Estimates for ideal, clean interfaces

{"formula": "ScPd3(100) [Pm-3m] covered by ZrH2(101) [I4/mmm]", "xc": "ML-estimated r²SCAN+rVV10", "work of separation per unit area [J m⁻²]": 2.9}
{"formula": "I-4 ZnIn2Te4(001) on Fm-3m CsH(100)", "xc": "ML-estimated r²SCAN+rVV10", "work of separation per unit area [J m⁻²]": 0.6}
{"formula": "Pd2Si(0001) [P-62m] covered by SrHg(111) [Pm-3m]", "xc": "ML-estimated r²SCAN+rVV10", "work of separation per unit area [J m⁻²]": 2}
{"formula": "AlF3(10-11) [R-3c] covered by LaSe(100) [Fm-3m]", "xc": "ML-estimated r²SCAN+rVV10", "remark": "this method failed a lab check: work of separation", "work of separation per unit area [J m⁻²]": 0.8}
{"formula": "YPO4(100) [I4_1/amd] covered by Ca(111) [Fm-3m]", "xc": "ML-estimated r²SCAN+rVV10", "remark": "this method failed a lab check: work of separation", "work of separation per unit area [J m⁻²]": 1.1}
{"formula": "Fm-3m ThGe(100) on Pnma MoO3(100)", "xc": "ML-estimated r²SCAN+rVV10", "remark": "this method failed a lab check: work of separation", "work of separation per unit area [J m⁻²]": 1.5}
{"formula": "LiCl(100) [Fm-3m] covered by SrZn2P2(0001) [P-3m1]", "xc": "ML-estimated r²SCAN+rVV10", "work of separation per unit area [J m⁻²]": 0.5}
{"formula": "Na2PtO2(011) [Immm] covered by MnSb(10-11) [P6_3/mmc]", "xc": "ML-estimated r²SCAN+rVV10", "remark": "this method failed a lab check: work of separation", "work of separation per unit area [J m⁻²]": 0.7}
{"formula": "Ti(0001) on B-ended HfB2(0001) (aluminium diboride structure)", "xc": "ML-estimated r²SCAN+rVV10", "remark": "this method has passed no lab check, and failed one on pairs that react", "interface separation energy [J m⁻²]": 6.8}
{"formula": "MgS(100) [Fm-3m] covered by SrMg(100) [Pm-3m]", "xc": "ML-estimated r²SCAN+rVV10", "remark": "this method failed a lab check: work of separation", "work of separation per unit area [J m⁻²]": 0.7}
{"formula": "Zr3Si(100) [P4_2/n] covered by ScB2(11-20) [P6/mmm]", "xc": "ML-estimated r²SCAN+rVV10", "work of separation per unit area [J m⁻²]": 4.1}
{"formula": "P21/m TaSe3(10-1) on P21212 Pd7Se4(110)", "xc": "ML-estimated r²SCAN+rVV10", "work of separation per unit area [J m⁻²]": 0.7}
{"formula": "HgCdTe2(001) [P-4m2] [zincblende (100)] covered by TaC(100) [Fm-3m]", "xc": "ML-estimated r²SCAN+rVV10", "remark": "this method failed a lab check: work of separation", "work of separation per unit area [J m⁻²]": 0.8}
{"formula": "LaRh2(100) [Fd-3m] covered by FeCo(110) [Pm-3m]", "xc": "ML-estimated r²SCAN+rVV10", "work of separation per unit area [J m⁻²]": 3.3}
{"formula": "LaAlO3(110) [Pm-3m] covered by Cu2GeS3(010) [Cc]", "xc": "ML-estimated r²SCAN+rVV10", "work of separation per unit area [J m⁻²]": 1.4}
{"formula": "CuI(110) [F-43m] covered by LaOCl(001) [P4/nmm]", "xc": "ML-estimated r²SCAN+rVV10", "work of separation per unit area [J m⁻²]": 0.2}
{"formula": "Na(110) [Im-3m] covered by Zr(10-11) [P6_3/mmc]", "xc": "ML-estimated r²SCAN+rVV10", "work of separation per unit area [J m⁻²]": 1.2}
{"formula": "BaF2(110) [Fm-3m] covered by KErS2(10-14) [R-3m]", "xc": "ML-estimated r²SCAN+rVV10", "work of separation per unit area [J m⁻²]": 0.7}
{"formula": "Re(0001) coating on BaWO4(001) (scheelite structure)", "xc": "ML-estimated r²SCAN+rVV10", "remark": "this method failed a lab check: a work of adhesion's change between two substrates", "interface separation energy [J m⁻²]": 0.8}
{"formula": "Fd-3m PrMg2(110) on P63/mmc Hf(0001)", "xc": "ML-estimated r²SCAN+rVV10", "work of separation per unit area [J m⁻²]": 2.6}
{"formula": "Cr(110) coating on LaOCl(001) (matlockite structure)", "xc": "ML-estimated r²SCAN+rVV10", "remark": "this method failed a lab check: a work of adhesion's change between two substrates", "interface separation energy [J m⁻²]": 0.7}
{"formula": "Pm-3m FeCo(110) on Pm-3m BaNbO3(110)", "xc": "ML-estimated r²SCAN+rVV10", "work of separation per unit area [J m⁻²]": 2.2}
{"formula": "NaBr(100) [Fm-3m] covered by SrNb4O6(001) [P4/mmm]", "xc": "ML-estimated r²SCAN+rVV10", "remark": "this method failed a lab check: work of separation", "work of separation per unit area [J m⁻²]": 1}
{"formula": "Pm-3m ErMg(110) on I4/mcm Mo5Si3(101)", "xc": "ML-estimated r²SCAN+rVV10", "work of separation per unit area [J m⁻²]": 3.2}